- Co₂AlSi₂(112̄0) on top of Li₃Sb(110), lattice match 4: ML-r²SCAN+rVV10 with HSE06 band edges (remark: this method failed a lab check) ΦBn 0.4 eV
- FeRh(110) on top of SrBi₂O₄(100): ML-r²SCAN+rVV10 with HSE06 band edges (remark: this method failed a lab check) ΦBn 0.9 eV